Surrogate-model predictions

## Mg(0001) [P6₃/mmc] grown on La₂O₂Te(103) [I4/mmm]
surrogate r2SCAN+rVV10 results
remark: this method failed a lab check: work of separation
work of separation: 0.73 J/m²

## Ti₃Al(0001) [P6₃/mmc] grown on Ta₂O₅(100) [C2/c]
surrogate r2SCAN+rVV10 results
remark: this method failed a lab check: work of separation
work of separation: 2.93 J/m²